| crystal | space group | system | method | remark | (+/0) donor level above the valence band [eV] |
|---|---|---|---|---|---|
| La₃Ag₃Sb₄ | I4̄3d | Sb_La | ML-r2SCAN with HSE06 band edges | further charges may be stable | 0.2 |
| Li₃AuSe₂ | Ibam | F_Se | ML-HSE | further charges may be stable | 1.3 |
| ordered W₀.₅Mo₀.₅O₃ | Amm2 | Nb_W | ML-DD-RSH-CAM | further charges may be stable | 1.4 |
| ordered BeSe₀.₅S₀.₅ | P4̄m2 | Se_Be | ML-DD-RSH-CAM | further charges may be stable | 1.1 |
| RaSiO₃ | R3̄m | N_O | ML-r2SCAN with HSE06 band edges | further charges may be stable | 1.0 |
| Y₃ScO₆ | Ia3̄ | Zn_Sc | ML-r2SCAN with HSE06 band edges | further charges may be stable | 0.9 |
| Ba2CaWO6 | I4/m | C on O's site | ML-r2SCAN with HSE06 band edges | further charges may be stable | 3.1 |
| LuBiSc₂(BO₃)₄ | P1 | Cr_Bi | ML-HSE | further charges may be stable | 0.8 |
| Hf₃Ni₄Bi₄ | I4̄2m | C_Bi | ML-r2SCAN with HSE06 band edges | further charges may be stable | 0.2 |
| beta-MgSO₄ | - | Mgᵢ | ML-r2SCAN with HSE06 band edges | further charges may be stable | 5.1 |
| ZnGa₂GeN₄ | I4̄2m | Co_Zn | ML-HSE | further charges may be stable | 0.7 |
| NaTlCaO₃ | P2₁/m | Li_Ca | ML-r2SCAN+rVV10 with HSE06 band edges | further charges may be stable | 0.6 |